junction between In0.5625Ga0.4375As and In0.3125Ga0.6875As0.4375P0.5625, strained to GaAs (001) / ML-HSE06 + spin-orbit coupling / predicted band gap of the first layer 0.69 eV
junction between GaAs0.125Sb0.875 and In0.3125Ga0.6875Sb, strained to InAs (001) / ML-HSE06 + spin-orbit coupling / predicted band gap of the first layer 0.472 eV
junction between CdS0.5Se0.5 and In0.5625Al0.4375As, strained to GaSb (001) / ML-HSE06 + spin-orbit coupling / predicted band gap of the first layer 1.57 eV
junction between In0.75Al0.25As0.3125P0.125Sb0.5625 and Hg0.375Cd0.625S0.25Te0.75, strained to CdTe (001) / ML-HSE06 + spin-orbit coupling / predicted band gap of the first layer 0.260 eV
junction between Si0.1875Ge0.6875Sn0.125 and Si0.625Ge0.375, strained to AlAs0.75P0.25 (001) / ML-HSE06 + spin-orbit coupling / predicted band gap of the first layer 0.549 eV
junction between Al0.75Ga0.25P and Al0.875Ga0.125As0.875P0.125, strained to AlAs0.25P0.75 (001) / ML-HSE06 + spin-orbit coupling / predicted band gap of the first layer 2.13 eV
AlP/Al0.8125Ga0.1875P on GaP(110) / ML-HSE06 + spin-orbit coupling / predicted band gap of the first layer 2.22 eV
junction between Zn0.625Mg0.375Se0.6875Te0.3125 and In0.625Al0.375As0.1875P0.8125, strained to Al0.375Ga0.625As (001) / ML-HSE06 + spin-orbit coupling / predicted band gap of the first layer 2.03 eV
junction between InAs0.9375Sb0.0625 and In0.9375Al0.0625P, strained to GaAs (001) / ML-HSE06 + spin-orbit coupling / predicted band gap of the first layer 0.243 eV
junction between In0.75Ga0.25As and MgSe, strained to InP (001) / ML-HSE06 + spin-orbit coupling / predicted band gap of the first layer 0.455 eV
junction between AlP0.375Sb0.625 and MgS, strained to Si0.75Ge0.25 (001) / ML-HSE06 + spin-orbit coupling / predicted band gap of the first layer 0.87 eV
junction between In0.3125Ga0.6875As0.1875Sb0.8125 and MgSe0.75Te0.25, strained to In0.5Al0.5As (001) / ML-HSE06 + spin-orbit coupling / predicted band gap of the first layer 0.383 eV
junction between GaAs0.6875Sb0.3125 and Al0.9375Ga0.0625P, strained to GaAs (001) / ML-HSE06 + spin-orbit coupling / predicted band gap of the first layer 0.90 eV
junction between Ga0.9375Al0.0625P and Hg0.125Zn0.125Cd0.3125Mg0.4375Se, strained to InP (001) / ML-HSE06 + spin-orbit coupling / predicted band gap of the first layer 0.88 eV
junction between In0.25Ga0.75As0.1875Sb0.8125 and In0.5625Al0.125Ga0.3125As0.25Sb0.75, strained to Zn0.125Cd0.875Se (001) / ML-HSE06 + spin-orbit coupling / predicted band gap of the first layer 0.381 eV
junction between Si0.09375Ge0.90625 and GaAs0.875P0.125, strained to GaAs (001) / ML-HSE06 + spin-orbit coupling / predicted band gap of the first layer 0.79 eV